Surrogate-model predictions for real and hypothetical materials:

crystal, method, interface energy E_int [J m⁻²]
MoRh3 contact on Ge(100), ML-r²SCAN, 0.21
"Hf5Si3 contact on Si(100), with segregated Sb", ML-r²SCAN, 1.08
V3Si contact on c-BN(001), ML-r²SCAN, 3.42
ZrC contact on BAs(001), ML-r²SCAN, 0.66